Estimates, from a fitted model

Table. ML-estimated highest phonon frequency [cm^-1].
BiPSe4 = 454
OCl = 908
F17HfK2RbV2 = 775
zirconium tantalum aluminum carbide (ZrTaAlC) (No. 194) = 614
dysprosium lead oxide (Dy2Pb2O7) = 672
LaCa = 133
SrLiPPtO5 = 1100
Si0.9Tl0.1 (No. 227) = 508
Rb2FeCl4 (I4/mmm) = 276
K2Yb2Ti3O10 = 786
As0.96Mg2O7P1.04 = 1210
platinum gold nitride (PtAuN2) = 806
manganese chloride (MnCl) = 264
magnesium tin sulfide (MgSnS2) = 326
titanium selenide (Ti3Se) = 333
AgAuSeCl10 = 420